All results below come from a machine-learned surrogate that estimates what the named method would give; none is a calculation or measurement. Some random noise has been added.

The ML-HSE06 number for the binding energy (separated minus paired, all defects neutral) of an interstitial H atom in the first coordination shell of an interstitial F atom in Si2N2O (Cmc21) is about 4.36 eV.
For a single B interstitial and one C atom in an interstitial position on neighbouring sites in fluorite CeO2, the binding energy (drop in energy from two distant neutral defects to one neutral pair) at the ML-HSE06 level of theory is 3.05 eV.
Entry for a pair of adjacent defects in Hf0.5Zr0.5O2 in hafnia's polar orthorhombic form, with Hf and Zr in alternate (001) planes comprising one S atom in an interstitial position and one Ta atom in an interstitial position: ML-HSE06 pair dissociation energy (energy needed to split the neutral pair into isolated neutral defects) = 4.7 eV.
Note that the ML-HSE06 binding energy (drop in energy from two distant neutral defects to one neutral pair) for the Cu_i defect next to a single Cl interstitial in In0.5Ga0.5As, with In and Ga in alternate (001) planes (the real alloy is mostly random) is 0.8 eV.
Going by ML-HSE06, the pair binding energy (energy of the isolated neutral defects minus that of the neutral pair) for an interstitial Ta atom and Cl on the O sublattice on neighbouring sites in SnO (P4/nmm) should be -0.4 eV.
This section concerns a complex of H at a site normally held by Te and substitutional Li on the Cd site at nearest-neighbour separation in CdTe, whose neutral binding energy (referenced to the two isolated neutral defects, positive if pairing is favoured) in ML-HSE06 is 1.0 eV.
Turning to the 1NN complex of interstitial Ru with the Mo_i defect in CeO2, the ML-HSE06 pair dissociation energy (energy needed to split the neutral pair into isolated neutral defects) amounts to 0.32 eV.
If you need the pair stabilization energy (energy saved by combining two neutral defects into a neutral complex) for a single H adatom and Au substituting for Mo in adjacent positions in the monolayer MoS2 lattice, ML-HSE06 gives about 2.3 eV.
If ML-HSE06 is used for the Zn_i defect as a nearest neighbour of one S atom in an interstitial position in wurtzite BeO (remark: all defects neutral), the resulting pair binding energy is 4.06 eV.
Q: What is the ML-HSE06 pair dissociation energy (energy needed to split the neutral pair into isolated neutral defects) for the Ta interstitial next to an extra N atom between lattice sites in 3C-SiC? A: 2.5 eV.
